Estimates for ideal, clean interfaces

Compound	Method	Remark	Result
TiAl(101) in contact with MoSi-terminated Mo3Si(001)	surrogate r2SCAN+rVV10	this method has passed no lab check, and failed one on pairs that react	separation work 3.8 J m-2
P4/mmm NbRu(110) on Pnma PdSi(101)	surrogate r2SCAN+rVV10	-	ideal work of separation (W_sep) 3.81 J m-2
ZnGeP2(110) deposited on KBrO3(11-20)	surrogate r2SCAN+rVV10	-	ideal work of separation (W_sep) 1.01 J m-2
Au(110) deposited on Pd(111)	surrogate r2SCAN+rVV10	-	ideal work of separation (W_sep) 2.9 J m-2
Ca(001) in contact with Si-terminated Mo3Si(110)	surrogate r2SCAN+rVV10	this method has passed no lab check, and failed one on pairs that react	separation work 2.18 J m-2
Im-3m Mo(111) on Pm-3m CoAl(110)	surrogate r2SCAN+rVV10	-	ideal work of separation (W_sep) 4.2 J m-2
Cmcm Sr2Ta2O7(010) on Fm-3m Mg2Si(110)	surrogate r2SCAN+rVV10	-	ideal work of separation (W_sep) 0.66 J m-2
ZrSe3(001) deposited on Ca3SnO(110)	surrogate r2SCAN+rVV10	-	ideal work of separation (W_sep) 1.17 J m-2
P42/mnm IrO2(101) on Pm-3m LaZn(111)	surrogate r2SCAN+rVV10	-	ideal work of separation (W_sep) 4.36 J m-2
Cmc21 Bi2GeO5(110) on P-43m Cu3TaSe4(110)	surrogate r2SCAN+rVV10	-	ideal work of separation (W_sep) 0.93 J m-2
Ba(110) in contact with BaF2(110)	surrogate r2SCAN+rVV10	this method failed a lab check: a work of adhesion's change between two substrates	separation work 0.52 J m-2
LaGa2(0001) deposited on Na2Te(111)	surrogate r2SCAN+rVV10	this method failed a lab check: work of separation	ideal work of separation (W_sep) 0.6 J m-2
Pt(001) in contact with Ga-terminated Ti2GaC(0001)	surrogate r2SCAN+rVV10	this method has passed no lab check, and failed one on pairs that react	separation work 4.88 J m-2
C2/m NbAs2(20-1) on I41/a ZrGeO4(001)	surrogate r2SCAN+rVV10	this method failed a lab check: work of separation	ideal work of separation (W_sep) 0.97 J m-2
TbHg(100) deposited on SrRuO3(010)	surrogate r2SCAN+rVV10	-	ideal work of separation (W_sep) 5.06 J m-2
Au(111) deposited on Bi2Sn2O7(110)	surrogate r2SCAN+rVV10	this method failed a lab check: work of separation	ideal work of separation (W_sep) 0.59 J m-2
ThIr5(0001) deposited on TiH2(101)	surrogate r2SCAN+rVV10	-	ideal work of separation (W_sep) 4.43 J m-2
Nb3Au(100) deposited on ZrB12(100)	surrogate r2SCAN+rVV10	-	ideal work of separation (W_sep) 5.42 J m-2
SrNb2O6(101) deposited on BaSiO3(001)	surrogate r2SCAN+rVV10	-	ideal work of separation (W_sep) 0.9 J m-2
Ti5Si3(10-10) deposited on Nd2O3(0001)	surrogate r2SCAN+rVV10	this method failed a lab check: work of separation	ideal work of separation (W_sep) 2.09 J m-2
IrGe(001) deposited on LaCu2(0001)	surrogate r2SCAN+rVV10	-	ideal work of separation (W_sep) 2.79 J m-2
Ca4P2O(001) deposited on BaBr2(100)	surrogate r2SCAN+rVV10	-	ideal work of separation (W_sep) 0.32 J m-2
Sn(101) deposited on Pt2Ge3(201)	surrogate r2SCAN+rVV10	-	ideal work of separation (W_sep) 1.53 J m-2
AgInS2(101) deposited on CuInSe2(101)	surrogate r2SCAN+rVV10	-	ideal work of separation (W_sep) 1.31 J m-2